According to ML-r²SCAN+rVV10, ML germanium selenide/cobalt (0001) has a work of adhesion W_adh for rigid separation of 2.50 J m-2.
According to ML-r²SCAN+rVV10, ML bismuth telluride/zirconium ditelluride has a work of adhesion W_adh for rigid separation of 0.25 J m-2.
According to ML-r²SCAN+rVV10, ML tin monosulfide/Nb2CS2 has a work of adhesion W_adh for rigid separation of 0.41 J m-2.
According to ML-r²SCAN+rVV10, ML MoSSe (S side down)/molybdenum (100) has a work of adhesion W_adh for rigid separation of 2.81 J m-2.
According to ML-r²SCAN+rVV10, monolayer SnO on Pt(111) has a work of adhesion W_adh for rigid separation of 2.43 J m-2.
According to ML-r²SCAN+rVV10, ML zirconium triselenide/magnesium (0001) has a work of adhesion W_adh for rigid separation of 1.63 J m-2.
At the ML-r²SCAN+rVV10 level, ML tin monosulfide/PdBi2 shows a work of adhesion W_adh for rigid separation of 0.41 J m-2.
At the ML-r²SCAN+rVV10 level, ML platinum disulfide/Ti3C2Cl2 shows a work of adhesion W_adh for rigid separation of 0.23 J m-2.
At the ML-r²SCAN+rVV10 level, monolayer PtS2 on As(0001) shows a work of adhesion W_adh for rigid separation of 0.28 J m-2.
At the ML-r²SCAN+rVV10 level, ML tin selenide/palladium ditelluride shows a work of adhesion W_adh for rigid separation of 0.43 J m-2.
At the ML-r²SCAN+rVV10 level, ML molybdenum diselenide/zirconium silicon selenide shows a work of adhesion W_adh for rigid separation of 0.29 J m-2.
At the ML-r²SCAN+rVV10 level, monolayer BiOBr on Y(0001) shows a work of adhesion W_adh for rigid separation of 1.71 J m-2.